Learned estimates of DFT results for real and hypothetical materials (not calculations):

Q: What does ML-r²SCAN+rVV10 give for SnS2 monolayer/Al(110)?
A: The unrelaxed work of separation W_sep is 7.56 J m-2.

Q: What does ML-r²SCAN+rVV10 give for SnO monolayer/Au(100)?
A: The unrelaxed work of separation W_sep is 1.31 J m-2.

Q: What does ML-r²SCAN+rVV10 give for WSi2N4 monolayer/PdBi2?
A: The unrelaxed work of separation W_sep is 0.31 J m-2.

Q: What does ML-r²SCAN+rVV10 give for SnO monolayer/Pt(111)?
A: The unrelaxed work of separation W_sep is 2.43 J m-2.

Q: What does ML-r²SCAN+rVV10 give for monolayer GeS on Pt(111)?
A: The unrelaxed work of separation W_sep is 2.30 J m-2.

Task: estimate the ML-r²SCAN+rVV10 result for SnSe monolayer/Pd(100).
Answer: unrelaxed work of separation W_sep 2.52 J m-2

Q: What does ML-r²SCAN+rVV10 give for WSSe monolayer (S side down)/Ni(100)?
A: The unrelaxed work of separation W_sep is 1.52 J m-2.

Q: What does ML-r²SCAN+rVV10 give for GeS monolayer/Pb(110)?
A: The unrelaxed work of separation W_sep is 0.48 J m-2.

Q: What does ML-r²SCAN+rVV10 give for monolayer GaTe on AuAl2(111)?
A: The unrelaxed work of separation W_sep is 0.44 J m-2.

Task: estimate the ML-r²SCAN+rVV10 result for PtTe2 monolayer/NiSi2(111).
Answer: unrelaxed work of separation W_sep 0.76 J m-2

Q: What does ML-r²SCAN+rVV10 give for PtS2 monolayer/Zn(10-10)?
A: The unrelaxed work of separation W_sep is 0.51 J m-2.

Q: What does ML-r²SCAN+rVV10 give for WSSe monolayer (Se side down)/IrO2(110)?
A: The unrelaxed work of separation W_sep is 0.51 J m-2.

Q: What does ML-r²SCAN+rVV10 give for HfS2 monolayer/PtTe?
A: The unrelaxed work of separation W_sep is 0.28 J m-2.

Task: estimate the ML-r²SCAN+rVV10 result for ZrNCl monolayer/As(01-12).
Answer: unrelaxed work of separation W_sep 0.27 J m-2

Q: What does ML-r²SCAN+rVV10 give for SnSe monolayer/Pt(111)?
A: The unrelaxed work of separation W_sep is 1.91 J m-2.

Task: estimate the ML-r²SCAN+rVV10 result for WSSe monolayer (S side down)/AuIn2(111).
Answer: unrelaxed work of separation W_sep 0.42 J m-2

Task: estimate the ML-r²SCAN+rVV10 result for SnSe2 monolayer/Td-MoTe2.
Answer: unrelaxed work of separation W_sep 0.26 J m-2

Task: estimate the ML-r²SCAN+rVV10 result for α-In2Se3 monolayer (tetrahedral In down)/Pd(100).
Answer: unrelaxed work of separation W_sep 1.85 J m-2

Task: estimate the ML-r²SCAN+rVV10 result for WSi2N4 monolayer/Ti3C2Cl2.
Answer: unrelaxed work of separation W_sep 0.30 J m-2

Task: estimate the ML-r²SCAN+rVV10 result for SnSe monolayer/NiSi2(111).
Answer: unrelaxed work of separation W_sep 0.98 J m-2

Task: estimate the ML-r²SCAN+rVV10 result for monolayer SnSe2 on 1T-TaSe2.
Answer: unrelaxed work of separation W_sep 0.25 J m-2

Q: What does ML-r²SCAN+rVV10 give for PtTe2 monolayer/PdTe2?
A: The unrelaxed work of separation W_sep is 0.43 J m-2.

Q: What does ML-r²SCAN+rVV10 give for PtSe2 monolayer/NiTe2?
A: The unrelaxed work of separation W_sep is 0.32 J m-2.

Q: What does ML-r²SCAN+rVV10 give for monolayer WSSe (Se side down) on Sb(01-12)?
A: The unrelaxed work of separation W_sep is 0.35 J m-2.